At the ML-DFT-r2SCAN level, a (110)-oriented surface of K$_{2}$Ca$_{3}$NiB$_{2}$H$_{14}$ in Pnma (from the bulk band edges) shows an ionization energy of 3.37 eV.